Values estimated by a neural network for possibly hypothetical materials (not calculations).

## β-In0.25Ga1.75O3/β-AlGaO3 on β-Ga2O3(−201)
an ML model of a dielectric-dependent hybrid+SOC results
remark: this method failed a lab check
valence band lineup (β-In0.25Ga1.75O3 measured from β-AlGaO3): 0.31 eV

## orthorhombic Ni3O4Zn (Pmmm, orthorhombic)
ML-r2SCAN results
compression modulus: 208 GPa

## orthorhombic Cd2MgTe3 (Cmc21, orthorhombic)
ML-r2SCAN+rVV10 results
remark: without LO-TO splitting
highest optical phonon frequency at Γ: 249 1/cm

## C4H7ClN2La2O4S (Imma)
ML-HSE06 results
estimated bandgap: 3.97 eV

## bilayer Mn2IrSe4
ML-r2SCAN+rVV10 results
remark: this method failed a lab check
energy per unit area required to separate the layers: 0.440 J/m^2

## junction between GaAsSb (Sb content 68.75%) and InGaSb (In content 12.5%) on a (001) InP substrate
ML-HSE06+SOC results
remark: this method failed a lab check
valence band lineup (GaAs0.3125Sb0.6875 measured from In0.125Ga0.875Sb): -0.32 eV

## Ag(111) on GeO2(100) (rutile structure)
ML-r2SCAN+rVV10 with HSE06 band edges results
electron injection barrier: -0.31 eV

## K3RbLi2As2F12 (C2), Li on F's site
ML-r2SCAN with HSE06 band edges results
remark: further charges may be stable
(0/1−) level relative to the valence band maximum: 4.28 eV

## junction between PbSnO3 and NaTa0.5Sb0.5O3 on a (001) CaSnO3 substrate
an ML model of a dielectric-dependent hybrid+SOC results
remark: this method failed a lab check
conduction band lineup (NaTa0.5Sb0.5O3 measured from PbSnO3): 0.80 eV

## orthorhombic CdCu2GeSe2Te2 (Fmm2, orthorhombic), In replacing Cd (In_Cd), growth conditions most conducive to defect formation
ML-r2SCAN+rVV10 with HSE06 band edges results
remark: further charges may be stable
defect formation energy at mid-gap: 0.34 eV

## face-centered cubic Ag (111)/rhombohedral Bi2Se3 (0001) junction
ML-r2SCAN+rVV10 results
remark: this method failed a lab check
work per unit area to separate the interface into two free surfaces: 0.72 J/m^2

## (0001) trigonal MgP2Zn2 surface (P-3m1, trigonal)
ML-r2SCAN results
γ_surf: 0.53 J/m^2

## IrO2 (110)/ML SnSe
ML-r2SCAN+rVV10 results
work per unit area to rigidly separate the interface: 2.49 J/m^2

## tetragonal AgDyGe2 (I4/mmm, tetragonal)
ML-r2SCAN results
shear modulus G: 41.5 GPa

## (10-11) trigonal Au4C2Ti3 surface (P-3m1, trigonal)
ML-r2SCAN results
E_vac − EF: 4.32 eV

## orthorhombic Ca7O11Rb2W (Pmn21, orthorhombic)
ML-r2SCAN+rVV10 results
remark: without LO-TO splitting
highest optical phonon frequency at Γ: 700 1/cm